We used a machine-learned model to estimate what the named method would give for every value below; these are not calculations or measurements. Some random noise has been added.

In estimated r2SCAN, the segregation energy per dopant atom associated with the Ti_i defect at the buried interface of ZrZn-covered Ge(110) (remark: an idealized interface) is about -3.1 eV.
What does estimated r2SCAN give for the segregation energy (dopant energy at the best interface site minus that inside the semiconductor) of the Cr interstitial in the interfacial region of Au3Zn (relaxed from COD 1510522)/Si(111) (remark: an idealized interface)? -1.01 eV.
Result for a film of In(101) on aluminium diboride-type ScB2(10-11) with Si at 2.4 atoms per nm² at the interface (remark: this method has passed no lab check, and failed one on pairs that react), estimated r2SCAN+rVV10 level, relaxed work of adhesion: 1.6 J/m².
What does estimated r2SCAN give for the work of separation of TiN(001) on Y2O3(110) (bixbyite structure) with 10.1 atoms/nm² of O where the two meet (remark: not checked against measurements)? 1.1 J/m².
Modelling F substituting for O as a nearest neighbour of the Pt_i defect in bixbyite Sc2O3 with estimated HSE06, one finds that the pair dissociation energy (energy needed to split the neutral pair into isolated neutral defects) is about 0.8 eV.
The estimated HSE06 data give the pair dissociation energy (energy needed to split the neutral pair into isolated neutral defects) for the nearest-neighbour configuration of a single Ce vacancy and substitutional Te on the O site in CeO2 (Fm-3m) as 7.3 eV.
Question: For the W(110)/TaN-ended ε-Fe2N-type Ta2N(10-11) stack with a sheet density of 1.1e15 O atoms per cm² between the layers (remark: this method has passed no lab check, and failed one on pairs that react), what is the work of separation (relaxed separated slabs minus the joined interface, per unit area, with the impurity on its preferred side) in estimated r2SCAN+rVV10? Answer: 2.3 J/m2.
In the case of one Fe atom in an interstitial position trapped by the dopant-decorated vacancy SnV in Si (remark: all defects neutral), the interstitial-to-cluster binding energy from estimated HSE06 is about 2.42 eV.
Estimated HSE06 predicts the association energy (energy released on pairing, with all species neutral) for a defect pair in bulk hexagonal BN with the F_N substitutional defect next to a single Pd atom replacing B to be 4.97 eV.
The defect binding energy (pair and separate parts all uncharged, positive means bound) for the N_O substitutional defect and a single Ni interstitial in adjacent positions in the wurtzite BeO lattice, according to estimated HSE06, is about 6.9 eV.
